Estimates for ideal, clean interfaces

Calculations on cubic Ca$_{2}$Ta$_{2}$O$_{7}$(100) covered by cubic ZrC(100) with estimated r2SCAN+rVV10 (remark: this method failed a lab check: work of separation) yield an ideal work of separation of 1.12 J/m2.
With estimated r2SCAN+rVV10, we obtain for Ru(0001) on Y-terminated YB$_{2}$(0001) (aluminium diboride type) (remark: this method has passed no lab check, and failed one on pairs that react) an ideal work of separation of 3.82 J/m2.